Estimates, from a fitted model

# ML-estimated band gap [eV]; ML-estimated atomic volume [Å³/atom]
ZnRh2Se4 | 1.01 20.0
SbBiRh | 0.41 22.7
K3In4As2P3 | 1.16 28.3
VAg7O6 | 1.62 14.69
La6BeGe2S14 | 2.73 23.1
Ba2Pd0.7Mn0.3P2O8 | 2.45 15.78
Cs2MgSe8Si3 | 2.90 30.3
CdAl0.01Ga3.99As4S | 1.45 23.1